Estimated by a model fitted to DFT

[estimated r²SCAN+rVV10] Bi2O2Te(103)/PbI2(0001): ideal work of separation (W_sep) = 0.3 J/m²
[estimated r²SCAN+rVV10] ZrTe(10-11)/ZrB12(110): ideal work of separation (W_sep) = 3.5 J/m²
[estimated r²SCAN+rVV10] Fm-3m ScAs(100) on P63/mmc Mg(10-10): ideal work of separation (W_sep) = 1.1 J/m²
[estimated r²SCAN+rVV10] NdTe(100)/FePt(001): ideal work of separation (W_sep) = 2.4 J/m²
[estimated r²SCAN+rVV10] Fm-3m ZrB12(110) on Fm-3m CsH(110) (remark: this method failed a lab check: work of separation): ideal work of separation (W_sep) = 1 J/m²
[estimated r²SCAN+rVV10] VP(10-10)/NbRh3(100): ideal work of separation (W_sep) = 4 J/m²
[estimated r²SCAN+rVV10] SrPd2(100)/NbIr(110): ideal work of separation (W_sep) = 3.5 J/m²
[estimated r²SCAN+rVV10] Fm-3m LuS(100) on Pnnm PtO2(010) (remark: this method failed a lab check: work of separation): ideal work of separation (W_sep) = 5 J/m²
[estimated r²SCAN+rVV10] LuRh2(111)/CoSi2(111): ideal work of separation (W_sep) = 4.4 J/m²
[estimated r²SCAN+rVV10] Zr2Ni(211)/MoB2(10-11): ideal work of separation (W_sep) = 5.5 J/m²
[estimated r²SCAN+rVV10] Ag(111) on VN(110) (rock salt structure) (remark: this method has passed no lab check, and failed one on pairs that react): separation work = 2 J/m²
[estimated r²SCAN+rVV10] TiC(100)/Ti2AlC(0001): ideal work of separation (W_sep) = 4.1 J/m²